Rough figures, taken from calculations and perturbed at random.

In this work, the hole barrier for Li(111) on top of MgB4(100) (remark: this method failed a lab check: a barrier's change between two metals on one substrate) at the approximate r2SCAN+rVV10 with HSE06 band edges level is -0.26 eV.
Method: approximate r2SCAN+rVV10 with HSE06 band edges; property: hole barrier; structure: Ru(10-11) on top of CaCl2(010) (remark: this method failed a lab check: a barrier's change between two metals on one substrate); value: about 3.7 eV.
The approximate r2SCAN with HSE06 band edges data give the hole barrier for ScAg in contact with AlN(0001) (remark: this method failed its lab check) as about 2.39 eV.
The value we adopt for the approximate r2SCAN with HSE06 band edges hole barrier of NiSi2 on Ge(001) is about 0.19 eV.
The hole barrier obtained with approximate r2SCAN+rVV10 with HSE06 band edges for Pt2Si(100) on top of InGaAs2(100) [zincblende (110)] (remark: this method failed a lab check: a barrier's change between two metals on one substrate) is 0.5 eV.
Within the approximate r2SCAN+rVV10 with HSE06 band edges approximation, the hole barrier for Fm-3m Rh(100) on P63mc ZnO(11-20) (remark: this method failed a lab check: a barrier's change between two metals on one substrate) takes the value about 2.20 eV.
Question: For Tl3Cu on amorphous HfO2 (remark: a learned potential made the glass; doubtful), what is the hole barrier in approximate r2SCAN with HSE06 band edges? Answer: 4.1 eV.
The value we adopt for the approximate r2SCAN+rVV10 with HSE06 band edges hole barrier of Pm-3m FeCo(110) on Fm-3m CaF2(110) (remark: this method failed a lab check: a barrier's change between two metals on one substrate) is about 6.60 eV.
Here the hole barrier for LaSn3 in contact with ZnO(10-10) (remark: this method failed its lab check) is given by approximate r2SCAN with HSE06 band edges as 2.4 eV.
The hole barrier that approximate r2SCAN with HSE06 band edges assigns to WIr in contact with CdSe(10-10) (remark: this method failed its lab check) is 1.6 eV.
In this work, the hole barrier for RuO2(100) on top of CsPbCl3(110) (remark: this method failed a lab check: a barrier's change between two metals on one substrate) at the approximate r2SCAN+rVV10 with HSE06 band edges level is 0.0 eV.
Note that the approximate r2SCAN with hybrid band edges hole barrier for the a-Dy0.9Zr0.1O1.55/InSb insulator-semiconductor interface (remark: a learned potential made the glass; this method failed its lab check; 4f levels left out) is 2.53 eV.
